A fitted model's guesses for possibly hypothetical materials.

Si3As2S3 [Fm-3m] was studied in ML-r2SCAN and r2SCAN+rVV10, where its static dielectric constant equals 7.6. InPO4 [Cmcm] was studied in ML-r2SCAN, where its static dielectric constant equals 8.5. Within ML-r2SCAN and r2SCAN+rVV10, Sn(AsF6)F [P-1] is found to have a static dielectric constant of 14.9. Within ML-r2SCAN and r2SCAN+rVV10, CuGaTeS [Cc] is found to have a static dielectric constant of 11.9. Within ML-r2SCAN+U and HSE06, Li3ZrO4 [Pmn21] is found to have a static dielectric constant of 8.0. Rb2Fr2B2O5 [Cmcm] was studied in ML-r2SCAN, where its static dielectric constant equals 8.1. Rb2PdF6 [P-3m1] was studied in ML-r2SCAN, where its static dielectric constant equals 5.47. Within ML-r2SCAN+U+rVV10 and HSE06, RhTiCl6 [C2] is found to have a static dielectric constant of 6.52. RbDyP2O7 [P21/c] was studied in ML-r2SCAN, where its static dielectric constant equals 7.0. K3IrO7 [C2221] was studied in ML-r2SCAN and HSE06, where its static dielectric constant equals 8.8. Mg3Te2Se [Cc] was studied in ML-r2SCANh, where its static dielectric constant equals 7.1. Within ML-r2SCAN, CoPS [Pnma] is found to have a static dielectric constant of 20.3.